Rough figures, taken from calculations and perturbed at random

Task: estimate the approximate HSE06 result for S on O's site next to interstitial Li in m-HfO2 (remark: some electrons of S_O–Li_i(0) may be the host's own; a level of S_O–Li_i may be missing).
Answer: complex binding energy, S_O(0) + Li_i(0) → S_O–Li_i(0) -0.06 eV